Q: What does ML-DFT-r2SCAN give for Ag6 Al6 Mo5 Sb4 Sc1 (Pm, No. 6)?
A: The product of resistivity and electron mean free path along the most favourable axis is 24.4 ×10⁻¹⁶ Ω m².

Task: estimate the ML-DFT-r2SCAN result for C2 Pt1 Ta2 (I4/mmm, No. 139).
Answer: bulk resistivity × electron mean free path 13.1 ×10⁻¹⁶ Ω m²

Q: What does ML-r2SCAN shifted to the HSE06 gap + SOC give for Se6 Tl2 U1 Zn2 (C2/m, No. 12)?
A: The maximum theoretical PV efficiency for a 0.5-micrometer-thick absorber (direct absorption only) is 22.5 %.

Task: estimate the ML-DFT-r2SCAN result for DyZn (Pm-3m).
Answer: real part of the relative permittivity at 633 nm 1.6